Machine-learning estimates, not calculations

At the estimated r2SCAN+rVV10 level, TiAlN₂ (001) [rock salt (100)] deposited on InP (100) (remark: this method failed a lab check: work of separation) shows an interfacial work of separation of 1.56 J m⁻².